formula, space group, system, theory, result
RbAsO2, Cc, -, ML-r²SCAN+rVV10 shifted to the HSE06 gap, Abbe coefficient 31.6
Rb2Ag2PdI6, C2/m, -, ML-r²SCAN+rVV10, average volume per atom 38.1 Å³ per atom
magnesium silver antimonide (Mg3AgSb3), "R-3m, no. 166", (10-14) surface, ML-r²SCAN+rVV10, tensile surface stress τ averaged over in-plane directions 0.54 N/m
Mn2Fe2BAs2, I4/m, -, ML-r²SCAN, elastic modulus 152 GPa
Al2SiO4F2, "P1, no. 1", -, ML-r²SCAN + SOC, r2SCAN-calculated gap including spin-orbit effects 6.85 eV
Mn14ThBa7TeSe22, "C2/c, no. 15", -, ML-HSE06, estimated Eg (direct) 2.41 eV
cesium lithium lanthanum phosphide (CsLi2LaP2), "P-3m1, no. 164", -, ML-r²SCAN shifted to the HSE06 gap, refractive index extrapolated to infinite wavelength 2.76
Y-Pd-Al compound Y2Pd2Al, "Immm, no. 71", -, ML-r²SCAN, best-axis ρλ 10.4 ×10⁻¹⁶ Ω m²